Surrogate-model predictions

According to ML-estimated r2SCAN+rVV10, rutile-type RuO$_{2}$(110) on top of tetragonal TaRu(101) has a work of separation of 4.3 J/m².
According to ML-estimated r2SCAN+rVV10, P6/mmm YB2(10-10) on Fm-3m Co(111) has a work of separation of 5.2 J/m².
According to ML-estimated r2SCAN+rVV10, cubic Laves phase HfMo$_{2}$(111) on top of hexagonal Ti$_{2}$AlC(0001) has a work of separation of 5.5 J/m².
At the ML-estimated r2SCAN+rVV10 level, cubic YSb(100) on top of rhombohedral Ni$_{3}$Se$_{2}$(10$\bar{1}$1) shows a work of separation of 1.3 J/m².
At the ML-estimated r2SCAN+rVV10 level, NaCl-type KH(110) on top of cubic BaSnO$_{3}$(100) shows a work of separation of 2 J/m².
According to ML-estimated r2SCAN+rVV10, trigonal SiTe$_{2}$(10$\bar{1}$0) on top of cubic HgF$_{2}$(110) (remark: this method failed a lab check: work of separation) has a work of separation of 0.4 J/m².
According to ML-estimated r2SCAN+rVV10, cubic CoAl(110) on top of orthorhombic Pd$_{2}$B(110) has a work of separation of 3 J/m².
According to ML-estimated r2SCAN+rVV10, FeB-type ZrGe(010) on top of orthorhombic Bi$_{2}$GeO$_{5}$(100) (remark: this method failed a lab check: work of separation) has a work of separation of 2.6 J/m².
At the ML-estimated r2SCAN+rVV10 level, sillenite-type Bi$_{12}$GeO$_{20}$(110) on top of rhombohedral KErTe$_{2}$(10$\bar{1}$1) shows a work of separation of 0.7 J/m².
According to ML-estimated r2SCAN+rVV10, P42/mnm RuO2(100) on Pnma LaGaO3(001) (remark: this method failed a lab check: work of separation) has a work of separation of 2.4 J/m².
According to ML-estimated r2SCAN+rVV10, P63/mmc Sm(0001) on I-42d AgGaTe2(103) (remark: this method failed a lab check: work of separation) has a work of separation of 1.9 J/m².
At the ML-estimated r2SCAN+rVV10 level, orthorhombic InS(010) on top of trigonal AgScSe$_{2}$(0001) shows a work of separation of 0.8 J/m².